Estimated by a model fitted to DFT

When Mn on Hf's site next to a vacancy of Hf in monoclinic HfO2 (P21/c) is calculated with ML-estimated HSE06, the binding energy (positive if they attract) (between neutral defects) is 0.64 eV.
We ran surrogate HSE06 on C on O's site next to a vacancy of Mg in MgO (Fm-3m) and found that its binding energy (positive if they attract) (Fermi level at mid-gap) is 1.46 eV.
We ran ML-HSE06 on the (Au_Si + Ta_C) complex in 4H-SiC and found that its binding energy (positive if they attract) (Au_Si(0) + Ta_C(+2) → Au_Si–Ta_C(+2)) is 2.1 eV.
When the (As_N + Nb_Al) complex in wurtzite AlN (P6₃mc) is calculated with estimated HSE06, the binding energy (positive if they attract) (between neutral defects) is 0.72 eV.
When the (Na_Ga + P_N) complex in wurtzite GaN is calculated with estimated HSE06, the binding energy (positive if they attract) (Na_Ga(+1) + P_N(+1) + 2 h⁺ → Na_Ga–P_N(+4)) is 3.53 eV.
When Fe on Zr's site next to Re on Zr's site in HfZrO4 (Pc) (an ordered alloy) is calculated with surrogate HSE06, the binding energy (positive if they attract) (Fe_Zr(-2) + Re_Zr(0) → Fe_Zr–Re_Zr(-2)) is 0.14 eV.
When a vacancy of C next to interstitial Cu in C (Fd-3m) is calculated with ML-predicted HSE06, the binding energy (positive if they attract) (v_C(-1) + Cu_i(0) → v_C–Cu_i(-1)) is 6.83 eV.
We ran estimated HSE06 on the (Sn_Ge + Crᵢ) complex in diamond-cubic Ge and found that its binding energy (positive if they attract) (Sn_Ge(0) + Cr_i(+2) → Sn_Ge–Cr_i(+2)) is 0.07 eV.
We ran surrogate HSE06 on P on Si's site next to interstitial Li in alpha-quartz SiO2 (P3221) and found that its binding energy (positive if they attract) (Fermi level at the valence band's top) is -1.33 eV.
We ran ML-predicted HSE06 on the (B_Al + Hf_Al) complex in sapphire (Al₂O₃) and found that its binding energy (positive if they attract) (Fermi level at the valence band's top) is -0.15 eV.
We ran estimated HSE06 on the (Hᵢ + Oᵢ) complex in zinc-blende InP and found that its binding energy (positive if they attract) (H_i(+1) + O_i(0) → H_i–O_i(+1)) is 0.43 eV.
We ran ML-estimated HSE06 on the (Ga_O + Ge_In) complex in bixbyite In₂O₃ (Ia-3) and found that its binding energy (positive if they attract) (Ga_O(0) + Ge_In(+1) → Ga_O–Ge_In(+1)) is 1.15 eV.
We ran ML-estimated HSE06 on Pd on Si's site next to S on Si's site in diamond cubic Si (Fd-3m) and found that its binding energy (positive if they attract) (Fermi level at mid-gap) is 1.54 eV.
We ran ML-predicted HSE06 on the (Ga_Zr + W_Zr) complex in monoclinic ZrO₂ (P2₁/c) and found that its binding energy (positive if they attract) (Ga_Zr(0) + W_Zr(+2) → Ga_Zr–W_Zr(+2)) is 0.37 eV.
We ran surrogate HSE06 on the (C_O + Fe_Ga) complex in β-Ga₂O₃ and found that its binding energy (positive if they attract) (Fermi level at the host's own trapped hole's level) is -0.12 eV.
We ran ML-predicted HSE06 on the (Ba_Si + La_Zr) complex in zircon (ZrSiO₄) and found that its binding energy (positive if they attract) (Ba_Si(0) + La_Zr(-1) → Ba_Si–La_Zr(-1)) is 0.53 eV.